# Estimates from a network trained on simulations for possibly hypothetical materials (not calculations)

ML-r2SCAN with HSE06's shift predicts that amorphous Si59Mg31Al10 oxide (remark: a learned potential made the glass; this method failed a lab check) has a predicted Tauc-plot optical bandgap of 6.17 eV.
ML-HSE06 gives K2LiHoP2O8 [P21/c, No. 14] (remark: 4f levels left out) a predicted VBM–CBM gap of 7.20 eV.
ML-r2SCAN gives Y2W2O9 [P21/c, No. 14] a static k value of 21.4.
ML-r2SCAN predicts that the PdLuF6 (112) surface [P-1, No. 2] (from the bulk band edges) has a valence band maximum below the vacuum level of 8.06 eV.